Estimates, from a fitted model

Each compound, then its ML-estimated heat of formation [eV/at.]
Ba$_{3}$UO$_{6}$: -3.3
U$_{2}$GeH$_{4}$O$_{10}$: -2.2
Pd$_{5}$Po: -0.16
neptunium sesquicarbide (Np$_{2}$C$_{3}$): -0.23
MnTh$_{2}$N$_{3}$: -1.6
KTh$_{2}$Cl$_{9}$: -2.5
Np$_{2}$S$_{5}$: -1.5
RaH$_{2}$: -0.56